Task: estimate the ML model of a dielectric-dependent hybrid + SOC result for the LaAl₀.₂₅Y₀.₇₅O₃–LaScO₃ heterointerface, pseudomorphic on BaHf₀.₅Sn₀.₅O₃(001) (remark: this method failed a lab check).
Answer: hole barrier from LaAl₀.₂₅Y₀.₇₅O₃ into LaScO₃ 0.0 eV

Task: estimate the ML model of a dielectric-dependent hybrid + SOC result for the Ba₀.₅Pb₀.₅TiO₃–BaZr₀.₇₅Ti₀.₂₅O₃ heterointerface, pseudomorphic on PbHf₀.₂₅Sn₀.₇₅O₃(001) (remark: this method failed a lab check).
Answer: hole barrier from Ba₀.₅Pb₀.₅TiO₃ into BaZr₀.₇₅Ti₀.₂₅O₃ 0.9 eV

Task: estimate the ML model of a dielectric-dependent hybrid + SOC result for the Sr₀.₅Pb₀.₅HfO₃–Sr₀.₅Pb₀.₅SnO₃ heterointerface, pseudomorphic on GdScO₃(001) (remark: this method failed a lab check).
Answer: hole barrier from Sr₀.₅Pb₀.₅HfO₃ into Sr₀.₅Pb₀.₅SnO₃ 0.4 eV

Q: What does an ML model of a dielectric-dependent hybrid + SOC give for the K₀.₅Na₀.₅TaO₃–Ba₀.₅Ca₀.₅SnO₃ heterointerface, pseudomorphic on PbTiO₃(001) (remark: this method failed a lab check)?
A: The hole barrier from K₀.₅Na₀.₅TaO₃ into Ba₀.₅Ca₀.₅SnO₃ is 0.4 eV.